Machine-learning estimates for real and hypothetical materials (not calculations):

ML-r2SCAN run on Y12Ti3Ni10Ge4 [P4/mmm] finished: spectral reflectance R(λ) at 450 nm = 48 %
ML-r2SCAN run on Y2Mg3Cu4 [C2/m] finished: spectral reflectance R(λ) at 450 nm = 53 %
ML-r2SCAN run on Hf3Al6Cr3Sn3B4 [R-3] finished: spectral reflectance R(λ) at 450 nm = 54 %
ML-r2SCAN run on LaRhZn11 [C2/m] finished: spectral reflectance R(λ) at 450 nm = 60 %
ML-r2SCAN run on CaHfPd6 [P4/mmm] finished: spectral reflectance R(λ) at 450 nm = 58 %
ML-r2SCAN run on Sr2Ca3La4Y6Co6 [C2/m] finished: spectral reflectance R(λ) at 450 nm = 53 %
ML-r2SCAN run on Hf6MoRu5 [Immm] finished: spectral reflectance R(λ) at 450 nm = 49 %
ML-r2SCAN run on Mg3MnIrRh3 [P-4m2] finished: spectral reflectance R(λ) at 450 nm = 53 %